Crystal	Space group	System	Functional	Result
BaNiInF₇	C2/c	300 K	ML-DFT-r2SCAN	isotopically pure κ_ph 1.47 W/(m·K)
Ba₅NaAs₂WO₁₅	C2/c	300 K	ML-DFT-r2SCAN	isotopically pure κ_ph 1.00 W/(m·K)
YFeO₂	R3̄m	-	ML-DFT-r2SCAN	isotopically pure average lattice thermal conductivity at room temperature (r2SCAN, BTE) 15.0 W/(m·K)
NiHf(BO₃)₂	C2/c	300 K	ML-r2SCAN+U	isotopically pure κ_ph 11.4 W/(m·K)